Estimated by a model fitted to DFT

Pb (001) in contact with LaOCl (001) | surrogate r²SCAN+rVV10 (remark: this method failed a lab check: a work of adhesion's change between two substrates) | work of separation: 0.28 J/m^2
monoclinic Hf$_{2}$Te (001) deposited on orthorhombic BaPd (010) | surrogate r²SCAN+rVV10 | work of separation: 0.88 J/m^2
1T-PtTe$_{2}$ (0001) deposited on tetragonal SrWO$_{4}$ (101) | surrogate r²SCAN+rVV10 (remark: this method failed a lab check: work of separation) | work of separation: 0.33 J/m^2
Hf (0001) in contact with SrO (001) | surrogate r²SCAN+rVV10 (remark: this method failed a lab check: a work of adhesion's change between two substrates) | work of separation: 1.28 J/m^2
cubic antiperovskite Sr$_{3}$BiN (100) deposited on rhombohedral NdAlO$_{3}$ (01$\bar{1}$2) | surrogate r²SCAN+rVV10 | work of separation: 2.03 J/m^2
orthorhombic SrHfO$_{3}$ (001) deposited on cubic CsCl (110) | surrogate r²SCAN+rVV10 | work of separation: 0.83 J/m^2
Pm-3m SrTl(100) on P-62m TaN(11-20) | surrogate r²SCAN+rVV10 | work of separation: 2.43 J/m^2
trigonal HfTe$_{2}$ (0001) deposited on orthorhombic AlInN$_{2}$ (110) [wurtzite (10-10)] | surrogate r²SCAN+rVV10 (remark: this method failed a lab check: work of separation) | work of separation: 0.54 J/m^2
Fm-3m HoAs(100) on P-6m2 TaN(10-10) | surrogate r²SCAN+rVV10 | work of separation: 1.39 J/m^2
cubic YH$_{2}$ (111) deposited on hexagonal YSi$_{2}$ (10$\bar{1}$1) | surrogate r²SCAN+rVV10 | work of separation: 1.38 J/m^2
P6422 TaSi2(10-10) on I-42d AgAlTe2(101) | surrogate r²SCAN+rVV10 (remark: this method failed a lab check: work of separation) | work of separation: 1.37 J/m^2
tetragonal HgI$_{2}$ (001) deposited on 4H SiC (0001)A | surrogate r²SCAN+rVV10 | work of separation: 1.08 J/m^2
hexagonal MoN (11$\bar{2}$0) deposited on cubic Ir (110) | surrogate r²SCAN+rVV10 | work of separation: 4.33 J/m^2
CrB-type NiB (110) deposited on monoclinic Ba$_{2}$Bi$_{2}$O$_{5}$ (10$\bar{1}$) | surrogate r²SCAN+rVV10 (remark: this method failed a lab check: work of separation) | work of separation: 1.01 J/m^2
Fd-3m HfMo2(110) on Fd-3m C(110) | surrogate r²SCAN+rVV10 (remark: this method failed a lab check: work of separation) | work of separation: 5.15 J/m^2
orthorhombic Ru$_{5}$Si$_{3}$ (110) deposited on tetragonal CuInSe$_{2}$ (110) | surrogate r²SCAN+rVV10 (remark: this method failed a lab check: work of separation) | work of separation: 2.23 J/m^2
TiAl3-type NbGa$_{3}$ (101) deposited on cubic Ag$_{2}$O (100) | surrogate r²SCAN+rVV10 (remark: this method failed a lab check: work of separation) | work of separation: 3.4 J/m^2
R-3m Pt2Te3(0001) on Fm-3m K2PdCl6(100) | surrogate r²SCAN+rVV10 (remark: this method failed a lab check: work of separation) | work of separation: 0.18 J/m^2
orthorhombic PtGeSe (010) deposited on cubic NbRuSb (100) | surrogate r²SCAN+rVV10 | work of separation: 2.24 J/m^2
R-3m GaGeTe(0001) on Ibam Ba2ZnBi2(110) | surrogate r²SCAN+rVV10 | work of separation: 0.35 J/m^2
Pu2C3-type Y$_{2}$C$_{3}$ (110) deposited on hexagonal Mg (0001) | surrogate r²SCAN+rVV10 | work of separation: 1.34 J/m^2
cubic Ir (100) deposited on orthorhombic YGe (001) | surrogate r²SCAN+rVV10 | work of separation: 4.05 J/m^2
bct In (110) deposited on Cu3Au-type NbIr$_{3}$ (110) | surrogate r²SCAN+rVV10 | work of separation: 3.79 J/m^2
P-Ti$_{3}$AlC (100) deposited on TaN (10$\bar{1}$0) [P$\bar{6}$m2] | surrogate r²SCAN+rVV10 | work of separation: 4.2 J/m^2